# Estimates from a network trained on simulations for real and hypothetical materials (not calculations)

crystal	space group	functional	K_0 [GPa]
orthorhombic CdAg2GeS4	#21	ML-r2SCAN+rVV10	62